# Values estimated by a neural network for possibly hypothetical materials (not simulated directly)

Formula	Symmetry	Case	Theory	Remark	Result
Ti3C2Cl2/ML WSe2 contact	-	-	ML-r2SCAN+rVV10	-	unrelaxed work of separation W_sep 0.3 J/m2
NiB on InP(001)	-	-	ML-r2SCAN with HSE06 band edges	this method failed a lab check	electron barrier height 0.4 eV
tetragonal Zr4CuIn3	P4/mmm	(101) facet	ML-r²SCAN	-	WF 3.9 eV
orthorhombic Gd3Mn10V2O25	Pbam	at 300 K	ML-r2SCAN+U	-	κL (isotopically pure) 4 W/mK
MgZnSe2	Pmn21	-	ML-r2SCAN and r2SCAN+rVV10	-	total (electronic + ionic) dielectric constant 8
monoclinic RhCu2	C2/m	(11-2) facet	ML-BEEF-vdW, on RPBE's structures	-	CO adsorption energy (BEEF-vdW) -1.9 eV
rhombohedral SrCaTeSe	R3m	-	ML-r2SCAN and r2SCAN+rVV10	-	total (electronic + ionic) dielectric constant 11
monoclinic CuIrTeO6	C2/c	-	ML-PBEsol+U	without LO-TO splitting	maximum zone-center phonon frequency (no LO-TO splitting) 658 cm-1
monoclinic Li3CeF6	P21/c	F_i	ML-DD-RSH-CAM	further charges may be stable	(1+/0) donor level above the valence band 2.3 eV
triclinic C10H9NO5S	P-1	-	ML-r2SCAN+rVV10	-	estimated energy gap 2.7 eV
trigonal LiGa2S3	P-3m1	-	ML-r²SCAN	-	estimated energy gap 1.8 eV
Ta7Ni2Ge2B4	P42/mnm	-	ML-r²SCAN	-	plasma frequency ωp 2.3 eV
Fr2KYF6	I4132	-	ML-r²SCAN	-	valence-band hole effective mass 13 m_e
CaTa4O11 (11-20) [P6322]/BiVO4 (010) [C2/c] heterojunction	-	-	ML-r2SCAN+rVV10 with HSE06 band edges	-	valence-band offset (CaTa4O11 minus BiVO4) -0.3 eV
F-43m YNiBi(110) on P3221 SiO2(10-10)	-	-	ML-r2SCAN+rVV10 with HSE06 band edges	-	valence-band offset (YNiBi minus SiO2) 4.7 eV
AlGaSb2 (001) with an YSn3 overlayer	-	-	ML-r²SCAN	-	interfacial energy per unit area (γ_int) 0.1 J/m2
Sc2TiVO8	P1	-	ML-r2SCAN+U	-	G 60 GPa
monoclinic Ti9W2O24	C2	-	ML-HSE06 with spin-orbit coupling	-	estimated energy gap 3.1 eV
tetragonal Ce2SiC	P4/nmm	-	ML-r2SCAN+rVV10	-	plasma frequency ωp 1.8 eV
ZrCoBi (100) [F-43m] contacted by Au (110) [Fm-3m]	-	-	ML-r2SCAN+rVV10 with HSE06 band edges	this method failed a lab check	electron barrier height 0.5 eV
cubic (NO)(AuF6)	I213	-	ML-r2SCAN+rVV10	-	bulk modulus B0 19 GPa
In0.1875Ga0.8125As0.75P0.25/Al0.4375Ga0.5625As0.75P0.25 heterojunction grown on GaAs(110)	-	-	ML-HSE06 + SOC	this method failed a lab check	conduction-band offset (Al0.4375Ga0.5625As0.75P0.25 minus In0.1875Ga0.8125As0.75P0.25) 0.3 eV
InxGa1−xAs (x = 0.5)/In0.25Al0.4375Ga0.3125As heterojunction grown on InP(110)	-	-	ML-HSE06 + SOC	this method failed a lab check	conduction-band offset (In0.25Al0.4375Ga0.3125As minus In0.5Ga0.5As) 0.4 eV
rhombohedral SbGeSe3	R-3	-	ML-r2SCAN+rVV10	-	bulk modulus B0 29 GPa